Predictions of a model fitted to DFT for known or invented materials:

With ML-DFT-HSE06, we obtain for nickel substituting for platinum in Sr3PtTi2O9 (space group P-3c1, #165) (remark: further charges may be stable) a transition level above valence band (0/-1) of 0.54 eV.